ML estimates for real and hypothetical materials (not first-principles results)

non-crystalline Al$_2$O$_3$-SrO-SiO$_2$-Ta$_2$O$_5$ (molar ratio 41.6:32.1:21.9:4.4) / ML-r²SCAN (remark: a learned potential made the glass) / estimated E$_{gap}$ (incl. tail states): 4.21 eV
non-crystalline SiO$_2$-Sc$_2$O$_3$ (molar ratio 90.7:9.3) / ML-r²SCAN (remark: a learned potential made the glass) / estimated E$_{gap}$ (incl. tail states): 4.55 eV